formula & space group & system & functional & remark & result \\
\hline
orthorhombic BaBr$_2$(100) on 4H SiC(0001)A & - & - & ML-r²SCAN+rVV10 & this method failed a lab check & W$_{sep}$ 1.06 J/m2 \\
HfLaN₂O₄SrTa & Pc & - & ML-HSE06 hybrid DFT & - & high-frequency dielectric constant ε$_∞$ 5.45 \\
a-SiO$_2$/a-HfO$_2$ heterostructure with a ternary oxide interlayer of 75 cation% C and 25 cation% Dy & - & - & ML-r2SCAN meta-GGA & a learned potential made the glass; this method failed a lab check; the HfO2 is largely crystalline & change in threshold voltage -0.499 V \\
tetragonal W$_4$LaNa$_5$O$_{16}$ & I4$_1$/a & - & ML-r2SCAN meta-GGA & - & estimated VBM–CBM gap 5.25 eV \\
InAl2TiO6 & R-3 & neutral O vacancy, O-rich & ML-r²SCAN+rVV10 & - & formation energy 5.38 eV \\
Ca$_x$Pb$_{1-x}$ZrO$_3$ (x = 0.5)–Ba$_{0.5}$Sr$_{0.5}$Sn$_{0.75}$Ge$_{0.25}$O$_3$ heterointerface on Ba$_{0.5}$Sr$_{0.5}$Zr$_{0.75}$Hf$_{0.25}$O$_3$(001) & - & - & an ML model of a dielectric-dependent hybrid + SOC & this method failed a lab check & conduction band offset (Ba$_{0.5}$Sr$_{0.5}$Sn$_{0.75}$Ge$_{0.25}$O$_3$ relative to Ca$_{0.5}$Pb$_{0.5}$ZrO$_3$) -2.77 eV \\
Zr$_2$Rh/BP(110) Schottky junction & - & - & ML-r²SCAN with HSE06 band edges & this method failed a lab check & n-type Schottky barrier height 1.22 eV \\
GdMo16O44 & R-3 & neutral O vacancy, O-rich & ML-r2SCAN meta-GGA & - & formation energy 4.09 eV \\
amorphous Ge–Si–Te (36 at.% Ge, 44 at.% Si and 20 at.% Te) & - & - & ML-r²SCAN with HSE06's shift & a learned potential made the glass; this method failed a lab check & estimated Tauc-plot optical bandgap 0.68 eV \\
1L phosphorene/Tl(0001) interface & - & - & ML-r²SCAN+rVV10 with HSE06 band edges & this method failed a lab check & n-type Schottky barrier height 0.29 eV \\
orthorhombic InNa$_5$Se$_4$ & Pbca & Ca substitutional on Na & ML-HSE06 hybrid DFT & further charges may be stable & transition level ε(1+/0) measured from the VBM 2.51 eV \\
cubic Cu$_3$Ca & Pm$\bar{3}$m & (1 1 0) facet & ML-r2SCAN meta-GGA & - & vacuum work function 2.95 eV \\
tetragonal Cd$_2$Tl$_3$I$_7$ & I$\bar{4}$ & - & ML-r²SCAN+rVV10 & without LO-TO splitting & highest Γ-point phonon frequency 153 cm-1 \\
amorphous Ti$_x$Zr$_{1-x}$O$_2$ (x = 0.8)/1L WSe$_2$ stack & - & - & ML-r²SCAN with hybrid band edges & a learned potential made the glass; this method failed a lab check & ΔE$_c$ (Ti$_{0.8}$Zr$_{0.2}$O$_2$ relative to WSe$_2$) -0.20 eV \\
trigonal La$_2$O$_2$S(0001) contacted by hexagonal Pd$_2$Si(0001) & - & - & ML-r²SCAN+rVV10 with HSE06 band edges & this method failed a lab check & n-type Schottky barrier height 1.57 eV \\
tetragonal SnO(001) on hexagonal AlN(10$\bar{1}$0) & - & - & ML-r²SCAN+rVV10 & this method failed a lab check & W$_{sep}$ 0.68 J/m2 \\